compound & symmetry & theory & mean electron effective mass [m_e] \\
\hline
Rb$_2$KPu$_3$O$_{12}$ & R$\bar{3}$m & ML-r²SCAN+U & 3.7 \\
PbBi6S10 & R-3m & ML-r²SCAN+rVV10 & 0.271 \\
K$_2$BaBr$_2$Cl$_2$ & P$\bar{1}$ & ML-HSE06 with spin-orbit coupling where it matters, over all directions & 0.47 \\
Zn(O$_2$)F$_2$ & P2/c & ML-r²SCAN+rVV10, without spin-orbit coupling, over all directions & 14.4 \\
K2CuVF6 & C2/m & ML-r²SCAN+U+rVV10 & 4.0 \\
Ca2TaNbNi4O14 & C2 & ML-DFT-r2SCAN & 4.2 \\
Na$_2$BaTe$_2$ & P$\bar{3}$m1 & ML-DFT-r2SCAN & 0.52 \\
CaNi$_2$F$_6$ & P$\bar{3}$1m & ML-r²SCAN+U & 15.8 \\
Na$_2$Se$_2$ & P6$_3$/mmc & ML-r²SCAN+rVV10 & 0.29 \\
C$_7$H$_5$KOSc & P$\bar{1}$ & ML-r²SCAN+rVV10 & 4.6 \\
CaGa$_4$Se$_7$ & Pmn2$_1$ & ML-r²SCAN+rVV10 & 0.35 \\
MgBe$_2$N$_2$ & P$\bar{3}$m1 & ML-HSE06 with spin-orbit coupling where it matters, over all directions & 0.53 \\